formula; symmetry; functional; estimated band gap [eV]
monoclinic FeCo₄Cu₂; C2/m, monoclinic; ML-HSE06; 0.00